Approximate values: calculated results with some random noise added.

For Be in place of Ga or In at the interface of In0.25Ga0.75N on GaN(0001) (2.85×10¹⁴ per cm²), we find the approximate r2SCAN energy change on moving the impurity from the interior of GaN to the interior of In<sub>0.25</sub>Ga<sub>0.75</sub>N to be -0.44 eV.
For WSeTe on MgAl2Se4, we find the approximate r2SCAN+rVV10 with HSE06 band edges CBO (WSeTe − MgAl<sub>2</sub>Se<sub>4</sub>) to be about -0.2 eV.
When the fluorine interstitial at the interface between In<sub>0.25</sub>Ga<sub>0.75</sub>N and the GaN(0001) substrate (2.85×10¹⁴ per cm²) is treated with approximate r2SCAN, the energy of an interstitial in GaN away from the interface, relative to the main interface site is about 0.66 eV.
Q: What is the approximate HSE06 association energy (isolated defects minus complex) for neutral pair from neutral constituents for V<sub>Si</sub>-As<sub>Si</sub> in 4H-carborundum (remark: As_Si–v_Si(0) can rearrange into a lower defect; As_Si–v_Si can rearrange into a lower defect; v_Si can rearrange into a lower defect)? A: 2.56 eV.
Our approximate r2SCAN estimate of the relative solute energy in bulk Si<sub>0.5</sub>Ge<sub>0.5</sub> (solute in bulk Ge taken as zero) for Cu in an interfacial interstitial site of the Si<sub>0.5</sub>Ge<sub>0.5</sub>/Ge(001) heterostructure (1.55×10¹⁴ per cm²) (remark: another sort of site lies lower; the alloy is an ordered stand-in) is about -0.52 eV.
For S on O's site next to interstitial H in β-Ga2O3 (C2/m), the approximate HSE06 association energy (isolated defects minus complex) for Fermi level in the middle of the gap is about 0.31 eV.
If you need the energy difference ΔE for In-site substitution in the first InP atomic layer, measured from the main interface site for Be in place of Al or In at the interface of In0.5Al0.5As on InP(001) (1.43×10¹⁴ per cm²), approximate HSE06 gives 0.05 eV.
